Machine-learning estimates, not calculations

At the surrogate HSE06 level, a V_W vacancy beside substitutional C on the W sublattice in 2H-WSe2 (remark: shallow levels aren't counted) shows a transition level above valence band (-1/-2) of 0.82 eV. At the ML-HSE06 level, the Cd_Ga-Mo_Ga complex in β-Ga2O3 (remark: shallow levels aren't counted) shows an energy of the +1/0 transition below the conduction band bottom of 1.72 eV. At the ML-estimated HSE06 level, an interstitial K atom immediately neighbouring one S atom in place of a host As atom in zinc-blende GaAs (remark: shallow levels aren't counted) shows a +2/0 level, VBM-referenced of 1.14 eV. According to ML-predicted HSE06, substitutional As on the Sr site and W at a site normally held by Ti side by side in tetragonal SrTiO3 has an energy gain upon As_Sr(-1) + W_Ti(+2) → As_Sr–W_Ti(+1) of 0.4 eV. At the surrogate HSE06 level, a vacancy on the Hf site next to a Fe interstitial in HfO2 (space group Pca21) (remark: shallow levels aren't counted) shows a -2/-3 level relative to the VBM of 3.93 eV. According to surrogate HSE06, the K_Si-K_i pair in diamond cubic Si (remark: shallow levels aren't counted) has a +2/+1 charge-state transition energy above the VBM of 0.2 eV. According to ML-HSE06, the 1NN complex of the Ca_Si substitutional defect with the Si monovacancy in alpha-quartz SiO2 (space group P3221) has a binding energy for E_F pinned at mid-gap of 2.96 eV. According to surrogate HSE06, La substituting for Zr paired with interstitial O in monoclinic ZrO2 (remark: shallow levels aren't counted) has a +2/+1 ionization level above the VBM of 0.56 eV. At the ML-estimated HSE06 level, the first-neighbour pair formed by Ba substituting for Al and N on the O sublattice in θ-Al2O3 shows a binding energy for all-neutral constituents of 1.39 eV. At the ML-predicted HSE06 level, a complex of Sn substituting for Si and a vacancy on the N site in beta-Si3N4 shows a stabilization energy of the pair in Sn_Si(0) + v_N(-1) → Sn_Si–v_N(-1) of 2.24 eV. According to ML-HSE06, the In_Zn substitutional defect and the Cl-on-S substitution on neighbouring sites in zinc-blende ZnS has a binding energy (Fermi level at the conduction band's bottom) of 0.55 eV. According to estimated HSE06, a N_i interstitial next to interstitial Na in 4H-SiC has a binding energy (Fermi level at the valence band's top) of -0.05 eV.